These calculated values have been blurred a little, so none is exact

4H-SiC, Ge(Si)–O(i) center | approximate hybrid DFT (HSE06) | binding energy (positive if they attract) (between neutral defects) 0.29 eV
m-HfO2, Y(Hf)–Vac(O) center | approximate hybrid DFT (HSE06) | binding energy (positive if they attract) (Y_Hf(-1) + v_O(-1) → Y_Hf–v_O(-2)) 0.18 eV
MgO (space group Fm-3m), Li(Mg)–Sc(Mg) center | approximate hybrid DFT (HSE06) | binding energy (positive if they attract) (Li_Mg(0) + Sc_Mg(+1) → Li_Mg–Sc_Mg(+1)) -0.09 eV
wurtzite GaN (space group P63mc), Fe on Ga's site next to interstitial Ga | approximate hybrid DFT (HSE06) (remark: Fe_Ga–Ga_i(+2) has rearranged away from the named sites) | binding energy (positive if they attract) (Fe_Ga(0) + Ga_i(+2) → Fe_Ga–Ga_i(+2)) 3.06 eV
α-Al2O3 (space group R-3c), C on Al's site next to Cl on O's site | approximate hybrid DFT (HSE06) (remark: C_Al–Cl_O(-3) has rearranged away from the named sites; C_Al–Cl_O can rearrange into a lower defect; the host may rearrange around C_Al(-3)) | binding energy (positive if they attract) (C_Al(-3) + Cl_O(+1) + e⁻ → C_Al–Cl_O(-3)) 4.55 eV
HfZrO4 (space group Pc), F(O)–La(Hf) center, compositionally ordered alloy | approximate hybrid DFT (HSE06) (remark: the host may rearrange around F_O–La_Hf(+2); the host may rearrange around La_Hf(+1)) | binding energy (positive if they attract) (F_O(+1) + La_Hf(+1) → F_O–La_Hf(+2)) 0.44 eV
β-Ga2O3 (space group C2/m), Fe on Ga's site next to Mg on Ga's site | approximate hybrid DFT (HSE06) | binding energy (positive if they attract) (between neutral defects) 0.49 eV
zinc-blende InP (space group F-43m), Si on In's site next to Zn on In's site | approximate hybrid DFT (HSE06) | binding energy (positive if they attract) (between neutral defects) 1.56 eV
zinc-blende GaAs (space group F-43m), Be(Ga)–O(As) center | approximate hybrid DFT (HSE06) (remark: the host may rearrange around Be_Ga–O_As(-2); the host may rearrange around O_As(-1)) | binding energy (positive if they attract) (Be_Ga(-1) + O_As(-1) → Be_Ga–O_As(-2)) 0.37 eV
2H-WSe2 (space group P63/mmc), N on Se's site next to P on Se's site | approximate hybrid DFT (HSE06) | binding energy (positive if they attract) (between neutral defects) 0.04 eV
wurtzite AlN (space group P63mc), B on Al's site next to Ca on Al's site | approximate hybrid DFT (HSE06) | binding energy (positive if they attract) (B_Al(0) + Ca_Al(-1) → B_Al–Ca_Al(-1)) 0.59 eV
diamond-cubic Ge (space group Fd-3m), Ga(Ge)–Ga(Ge) center | approximate hybrid DFT (HSE06) | binding energy (positive if they attract) (Ga_Ge(-1) + Ga_Ge(-1) → Ga_Ge–Ga_Ge(-2)) -0.79 eV